However they are worded, all statements below give machine-learned estimates of the named method's results, not calculations or measurements. Some random noise has been added.

Entry for Ni at a site normally held by Ge in the first coordination shell of an interstitial Ti atom in germanium: estimated HSE06 pair dissociation energy (energy needed to split the neutral pair into isolated neutral defects) = about 2.4 eV.
What does estimated r2SCAN give for the minimum segregation energy (interface minus semiconductor interior, at the most favourable site) of As occupying one Ge site at the LaGe/Ge(001) interface (remark: an idealized interface)? -1.6 eV.
Estimated r2SCAN puts the interfacial work of separation (both surfaces relaxed, impurity retained by the one that binds it more strongly) for Pd(111) bonded to delafossite-type PtCoO2(11-20) with 4.3 atoms/nm² of Si in between (remark: not checked against measurements) at 2.66 J/m².
Estimated HSE06 pair binding energy for As at a site normally held by Ti in the first coordination shell of Li at a site normally held by Ti in TiO2 (I41/amd) (remark: all defects neutral): 3.8 eV.
Evaluating the dopant segregation energy (best interface site relative to the semiconductor interior, negative if the interface is preferred) for one Ag atom in an interstitial position located at the Si(111)/Fe3Si boundary (remark: an idealized interface) with estimated r2SCAN gives -1.89 eV.
The entry for an extra Cu atom between lattice sites with a single Hf interstitial as its nearest neighbour in SiGe records the estimated HSE06 defect binding energy (pair and separate parts all uncharged, positive means bound) as 1.3 eV.
We report the estimated r2SCAN+rVV10 relaxed work of separation (cost per unit area of detaching the film, with the impurity on the more favourable face) for the Al3Sc(111)/FeB-type TiSi(001) stack with O at 0.60 monolayer coverage between the layers (remark: this method has passed no lab check, and failed one on pairs that react) as 1.2 J/m².
Estimated r2SCAN+rVV10 relaxed film-substrate work of separation for the Pt(111)/B-ended ReB2(0001) (rhenium diboride structure) interface after the addition of C at 3/4 monolayer coverage (remark: this method has passed no lab check, and failed one on pairs that react): about 2.31 J/m2.
Estimated HSE06 pair dissociation energy (energy needed to split the neutral pair into isolated neutral defects) for B substituting for Ge with Zr on the Ge sublattice as its nearest neighbour in germanium: 0.5 eV.
